Surrogate-model predictions

Task: estimate the estimated HSE06 result for the chlorine-molybdenum pair (Cl_O–Mo_Ga) in monoclinic gallium oxide (remark: shallow levels aren't counted).
Answer: (3+/2+) defect level above the top of the valence band 1.59 eV